{"compound": "Np7PuI12", "space_group": "R-3", "method": "ML-r2SCAN+rVV10", "basal-plane hole effective mass [m_e]": 8.4}
{"compound": "Ag2ScInSe4", "space_group": "I-4", "method": "ML-r2SCAN+rVV10", "basal-plane hole effective mass [m_e]": 2.34}